Surrogate-model predictions

When Pnma YFeO3(100) on F-43m GaN(110) is calculated with ML-estimated r2SCAN+rVV10, the work of separation is 2.15 J/m².
We ran ML-estimated r2SCAN+rVV10 on CaO2(001) on top of Ca3PN(100) and found that its work of separation is 1.75 J/m².
We ran ML-estimated r2SCAN+rVV10 on K(110) on top of Cu3Sn(021) and found that its work of separation is 1.11 J/m².
When YCo5(10-10) on top of trigonal GeO2(10-10) is calculated with ML-estimated r2SCAN+rVV10 (remark: this method failed a lab check: work of separation), the work of separation is 3.42 J/m².